Al3F15O5Tm2 (P6_3/mmc) by ML-r²SCAN+U+rVV10 (remark: 4f levels left out) -> estimated volume deformation potential of the band gap aV -0.7 eV
Hf2N2O (P-3m1) by ML-r2SCAN meta-GGA -> estimated volume deformation potential of the band gap aV 0.2 eV
TiMnCoGe (F-43m) by ML-r2SCAN meta-GGA -> estimated volume deformation potential of the band gap aV -0.5 eV
Ba8HfN8Zr (P2_1/m) by ML-r2SCAN meta-GGA -> estimated volume deformation potential of the band gap aV -0.6 eV
sodium silicide (P-43n) by ML-r2SCAN meta-GGA -> estimated volume deformation potential of the band gap aV -1.3 eV
yttrium hydroxide (P6_3/m) by ML-r2SCAN meta-GGA -> estimated volume deformation potential of the band gap aV -2.5 eV
potassium manganese fluoride (Pm-3m) by ML-r²SCAN+U -> estimated volume deformation potential of the band gap aV 0.6 eV
C14H18CuIN4S2 (C2/c) by ML-r²SCAN+rVV10 -> estimated volume deformation potential of the band gap aV 0.2 eV